# Predictions of a model fitted to DFT for possibly hypothetical materials (not calculations)

Within ML-r2SCAN+rVV10, P41212 Ti5Si4(001) on Pm-3m Ni3Ge(110) (remark: this method failed a lab check) is found to have a work of separation (WoS) of 5.0 J/m^2.
MgV5Ru6 [Immm] was studied in ML-DFT-r2SCAN, where its E_form equals -0.3 eV/atom.
tetragonal MoCrPt6 [P4/mmm] was studied in ML-DFT-r2SCAN, where its E_form equals -0.3 eV/atom.
Within ML-DFT-HSE06, CuBe4Te4Se [R3m] is found to have an E_form of -0.5 eV/atom.
Within ML-r2SCAN+rVV10, cubic LiTiNiAl [F-43m] is found to have a rigidity modulus of 96 GPa.
titanium monosilicide (001) (Pnma) on top of barium germanate (001) (P212121) was studied in ML-r2SCAN+rVV10 with HSE06 band edges (remark: this method failed a lab check), where its electron Schottky barrier equals 0.5 eV.
tetragonal V15Si4Ge5 [I4/mmm] was studied in ML-r2SCAN, quasi-harmonic to first order, where its r2SCAN-calculated average linear thermal expansivity at T = 300 K equals 9 ×10⁻⁶ K⁻¹.
Within ML-DFT-r2SCAN, BaP2O6 [P-1] is found to have a m_h* of 6 mₑ.
Within ML-r2SCAN with hybrid band edges, the gallium nitride–Zr0.6Pr0.4O1.8 interface (remark: a learned potential made the glass; this method failed a lab check; 4f levels left out) is found to have a conduction band offset (Zr0.6Pr0.4O1.8 relative to GaN) of 1.5 eV.
monoclinic lithium gallate (LiGaO2) [Cm] was studied in ML-DFT-r2SCAN, where its static k value equals 7.
Within ML-r2SCAN+rVV10, lanthanum aluminate (110) (Pm-3m)/ZrCoBi (110) (F-43m) (remark: this method failed a lab check) is found to have a work of separation (WoS) of 1.8 J/m^2.
BaBiPO6 [P-31c] was studied in ML-DFT-r2SCAN (remark: without LO-TO splitting), where its top zone-centre optical mode equals 813 cm⁻¹.
Y3ZrAl8 [R3m] was studied in ML-DFT-r2SCAN, where its bulk modulus K equals 93 GPa.
SrPd2In3 [C2/m] was studied in ML-DFT-r2SCAN, where its E_form equals -0.6 eV/atom.
Within ML-r2SCAN+U, tetragonal TlYAg2F8 [I422] is found to have an estimated band gap of 1.0 eV.
AlInP2 (100) (P-4m2) [zincblende (110)]/silicon disulfide (100) (Ibam) was studied in ML-r2SCAN+rVV10 with HSE06 band edges, where its valence band step from SiS2 to AlInP2 equals 1.5 eV.